Learned estimates of DFT results.

Formula; Space group; Theory; Remark; Result
B2N2Se; P21; ML-HSE; -; estimated bandgap energy 2.41 eV
U3BeB5; C2/m; ML-GGA-PBEsol; -; intrinsic resistivity at 300 K 63 micro-ohm cm
a-SiO2/a-HfO2 interface with Sr–Gd oxide interlayer (cation ratio 75:25); -; ML-r²SCAN; "a learned potential made the glass; this method failed a lab check; the HfO2 is largely crystalline"; threshold voltage shift ΔVth -1.007 V
amorphous As50Al50 oxynitride with 65% N; -; ML-r2SCAN+rVV10; a learned potential made the glass; E 140 GPa
Mn2SnO6; C2/m; ML-r2SCAN+U+rVV10; -; hole eff. mass 3.3 m_e
CaCo2NbZn2; Cmmm; ML-r²SCAN; -; intrinsic resistivity at 300 K 39.2 micro-ohm cm
monolayer PbI2 on HfN(100); -; ML-r2SCAN+rVV10 with HSE06 band edges; this method failed a lab check; electron injection barrier 0.51 eV
Sn4SbTe3; R-3m; ML-r²SCAN; -; estimated bandgap energy 0.00 eV